Output of a DFT surrogate for materials that may not exist (not calculations)

orthorhombic Sn7CO16 (space group #71), Na in an interstitial position (Na(i)) by an ML model of the study of a defect (r²SCAN, against HSE06's band edges) (remark: further charges may be stable) → defect's formation energy in mid-gap, under the growth that favours it 0.66 eV